1. FePb₂F₆ (P1̄): ML-r2SCAN+U+rVV10 and HSE06 εs 24.5
2. Ga(010) on VB(101) (CrB structure): ML-r2SCAN+rVV10 (remark: this method failed a lab check) interfacial cleavage energy 2.88 J m-2